# Output of a DFT surrogate for real and hypothetical materials

ML-RPBE predicts that the (211) surface of Ir2TlAs2 [I4/mmm] has a DFT (RPBE) adsorption energy for N* of 1.04 eV.
ML-r²SCAN gives HfAl₆Ga₃Ge₃Pt₆ [P4/mmm, No. 123] a plasma frequency of 5.04 eV.
ML-r²SCAN predicts that K₂PtN₂ [P-3m1, No. 164] has a mh of 1.07 m0.
ML-r²SCAN with hybrid band edges gives amorphous CaHfO₃ deposited on single-layer WS₂ (remark: a learned potential made the glass; this method failed a lab check) a conduction band offset (CaHfO₃ relative to WS₂) of 3.03 eV.
ML-r²SCAN gives a neutral indium vacancy (V_In) in BaAuIn₅ [P4/mmm, No. 123] (In-rich growth conditions) an E_f of 0.41 eV.
ML-r²SCAN predicts that TiSn₂GeO₈ [I-42m, No. 121] has an estimated band gap of 2.56 eV.
ML-r²SCAN+U+rVV10 predicts that In4HgI6 [P4/mnc] has an effective mass of electrons of 0.36 m0.
ML-r²SCAN+rVV10 gives the (010) facet of LaBi₇S₁₂ [P2₁/m, No. 11] (from the bulk band edges) an ionization potential of 5.60 eV.
ML-r²SCAN+rVV10 with HSE06 band edges predicts that Fm-3m HfC(100) on top of P4mm PbTiO₃(100) (remark: this method failed a lab check) has a Schottky barrier to the conduction band of 0.70 eV.
ML-r²SCAN predicts that Li₂Hf₂HgGe₄S₁₂ [Fm-3m, No. 225] has a G of 21.7 GPa.
ML-r²SCAN+U+rVV10 gives Cs₄GaSICl₄ [P2/m, No. 10] a mh of 6.3 m0.
an ML model of the study of a defect (r²SCAN+rVV10, against HSE06's band edges) predicts that a hydrogen interstitial defect (Hᵢ) in K₃DyAs₂S₈ [C2/c, No. 15] (remark: further charges may be stable) has an E_form (mid-gap Fermi level, growth conditions favoring the defect) of 1.19 eV.